Machine-learning estimates, not calculations

| formula | method | remark | work of separation [J/m²] |
|---|---|---|---|
| Fm-3m TiC(100) on P-3m1 BaMg2P2(0001) | ML-estimated r²SCAN+rVV10 | this method failed a lab check: work of separation | 1.28 |
| orthorhombic zirconium monogermanide (110) covered by orthorhombic Ru5Si3(110) | ML-estimated r²SCAN+rVV10 | - | 3.64 |